Estimated by a model fitted to DFT

1. Fe₂B(101) with a LiTl(100) overlayer: ML-r2SCAN+rVV10 work of separation 2.22 J/m²
2. Sb₂Se₃(101) with a BaMoO₃(100) overlayer: ML-r2SCAN+rVV10 (remark: this method failed a lab check: work of separation) work of separation 0.83 J/m²